# Values estimated by a neural network for possibly hypothetical materials (not simulated directly)

| compound | space group | functional | mh [mₑ] |
|---|---|---|---|
| BaZnF4 | I4/mcm | ML-r²SCAN | 5.5 |
| ZrGa2Ba3O8 | C2/c, monoclinic | ML-r²SCAN | 6.7 |
| PbF3 | P1, triclinic | ML-r2SCAN+rVV10 | 3.8 |
| AgCe3GeS7 | P6_3, hexagonal | ML-HSE | 12.8 |
| Sn2ZrHfO6 | R3m, rhombohedral | ML-r2SCAN+rVV10 | 1.28 |
| Bi3InO6 | Ia-3, cubic | ML-r²SCAN | 3.18 |
| Hg2BiI2 | P-1, triclinic | ML-r2SCAN+rVV10 | 0.60 |
| FeLiTe2 | I4/mcm, tetragonal | ML-r2SCAN+rVV10 | 0.66 |
| BiCoAs2O8 | P2/m, monoclinic | ML-r2SCAN+U | 2.49 |
| Gd2Ge2O7 | P41212 | ML-r²SCAN | 12.9 |
| strontium metaborate | R-3, rhombohedral | ML-r²SCAN | 9.1 |
| HgNa6F8 | Fm-3m, cubic | ML-r²SCAN | 6.6 |